Calculated results with some random noise added

1. monoclinic HfO2, complex of In on the Hf sublattice and substitutional C on the O site at nearest-neighbour separation: approximate HSE06 energy lowering upon pairing, C_O(+1) + In_Hf(-1) → C_O–In_Hf(0) 1.15 eV